Estimates, from a fitted model

For each compound: ML-estimated lattice constant a [Å]; ML-estimated formation enthalpy [eV/atom]; ML-estimated mean atomic volume [Å³/atom]
H3S6Ir2 (space group R-3, No. 148) is 9.3, -0.32, 15.4
K0.95Ba0.05 (space group Im-3m, No. 229) is 7.4, -0.01, 75
AuGe2Ir (space group Fm-3m, No. 225) is 5.14, -0.21, 16.6
CoDySb (space group F-43m, No. 216) is 6.4, -0.76, 20
TaLiN2 (space group R-3m, No. 166) is 3.16, -1.2, 10.4
AgSc4Te7 (space group P-3m1, No. 164) is 8.1, -1.2, 29
NdTa0.06In0.94Au2 (space group Fm-3m, No. 225) is 7.5, -0.70, 22
W0.66Mo0.34B2 (space group P6_3/mmc, No. 194) is 3.07, -0.36, 8.8